Update: Cd0.96Mg0.04Cr2Se4 ML-estimated band gap is 1.89 electron-volts.